Estimates from a network trained on simulations (not first-principles results).

Si-Ti-Sc-Ta glass (32 at.% Ti, 17 at.% Sc and 14 at.% Ta, balance Si, 2.401 g/cm3); ML-r2SCAN (remark: a learned potential made the glass); static dielectric constant ε_0 17.1
amorphous Te-S-In (33 at.% S and 31 at.% In, balance Te); ML-r2SCAN (remark: a learned potential made the glass); static dielectric constant ε_0 22.2
amorphous tantalum silicon lanthanum oxide (Ta₀.₆₇Si₀.₂₂La₀.₁₁O₂.₂₈); ML-r2SCAN (remark: a learned potential made the glass); static dielectric constant ε_0 14.6
amorphous W69Si20Ti11 oxide; ML-r2SCAN (remark: a learned potential made the glass); static dielectric constant ε_0 9.6
amorphous Si51As21P4Te24; ML-r2SCAN (remark: a learned potential made the glass); static dielectric constant ε_0 13.4
amorphous H53P8N14C25 at 2.007 g/cm³; ML-r2SCAN (remark: a learned potential made the glass); static dielectric constant ε_0 5.12
amorphous Al-Te (39 at.% Te, balance Al); ML-r2SCAN (remark: a learned potential made the glass); static dielectric constant ε_0 13.2
amorphous titanium aluminum oxide (Ti₀.₅₃Al₀.₄₇O₁.₇₆₅); ML-r2SCAN (remark: a learned potential made the glass); static dielectric constant ε_0 18.2